Estimates from a network trained on simulations

Calculations on triclinic CaAgCoF6 (P-1) with ML-r2SCAN+U (remark: without LO-TO splitting) yield a highest zone-center phonon of 514 cm-1. With ML-r2SCAN with HSE06 band edges, we obtain for sodium on the strontium site in orthorhombic Sr2SnO4 (Cmce) (in the growth that favours it most) (remark: further charges may be stable) a formation energy with Fermi level in mid gap of 0.3 eV. Calculations on an YIn3/GaAs(001) Schottky contact with ML-r2SCAN with HSE06 band edges (remark: this method failed a lab check) yield an electron barrier of 0.3 eV. With ML-r2SCAN+D3, we obtain for amorphous As35Sb2Te63 (remark: a learned potential made the glass) a formation energy of 0.1 eV/atom. With ML-r²SCAN, we obtain for Ca3TiFe2C3N3 (P4/mmm) an estimated band gap of 0.0 eV. With ML-HSE, we obtain for monoclinic Cs2Co2PdSe4 (Pc) an estimated band gap of 1.7 eV. With ML-r²SCAN, we obtain for HfNi2Ga on AlGaN2(10-10) an interface energy of 0.8 J/m². Calculations on monoclinic In5B6 (P2/m) with ML-r²SCAN yield a mean linear thermal expansion at 300 K of 14 ppm/K. Calculations on the (10-12) facet of trigonal Ti3ON2 (P-3m1) with an ML model of the study of adsorption in HSE06+D4 (starting from r2SCAN's structures) yield an adsorption energy of H by HSE06+D4 of -0.3 eV. With ML-r²SCAN, we obtain for La6Ir13Sb (I4/mcm) a formation energy of -0.7 eV/atom. Calculations on rhombohedral LuSc3Ga8 (R3m) with ML-r²SCAN yield a formation energy of -0.6 eV/atom. Calculations on Sr2ThPoTe3O15 (R-3) with ML-HSE yield an estimated band gap of 3.5 eV. With ML-r²SCAN, we obtain for Ca27Sn3Ir4Pt2 (P4/mmm) a plasma frequency of 1.8 eV. With ML-r²SCAN, we obtain for CuMgVO4 (Cmcm) a static dielectric constant of 12. With ML-HSE, we obtain for the (001) facet of triclinic C16H15BrCl3NO2 (P-1) (from the bulk band edges) an ionization potential of 6.0 eV. Calculations on the junction between Ge and ZnxCd1−xSe (x = 0.8125), pseudomorphic on Ge(110) with ML-HSE06 with spin–orbit coupling (remark: this method failed a lab check) yield a hole barrier from the first layer into the second of 1.4 eV. With ML-r2SCAN+D3, we obtain for a-Ge36Si9Sb6Se45Te4 (remark: a learned potential made the glass) a formation energy of -0.1 eV/atom. Calculations on MgBeSiGeP4 (P3) with ML-r2SCAN, quasi-harmonic to first order yield a mean linear thermal expansion at 300 K by r2SCAN of 5 10⁻⁶/K. With ML-r2SCAN on a learned potential's paths, we obtain for diffusion of interstitial manganese in tetragonal Mn4CdZnSn2S8 (P-42m) (ion charge: 1, path: the easiest) a migration barrier of 0.9 eV. Calculations on monoclinic Fe(NO3)2 (Cm) with ML-r2SCAN+U yield a formation energy of -0.6 eV/atom. With ML-r²SCAN, we obtain for orthorhombic Sc2Cu4Zn3C3 (Cmcm) a formation energy of -0.2 eV/atom. With ML-r2SCAN+U, we obtain for orthorhombic CrFe2W9F21 (Cmcm) (remark: without LO-TO splitting) a highest zone-center phonon of 552 cm-1. Calculations on TiSi on AlSb(110) with ML-r²SCAN yield an interface energy of 1.3 J/m². Calculations on In0.6875Ga0.3125As/In0.6875Al0.3125As on In0.25Ga0.75As(001) with ML-HSE06 with spin–orbit coupling (remark: this method failed a lab check) yield an electron barrier from the first layer into the second of 0.4 eV.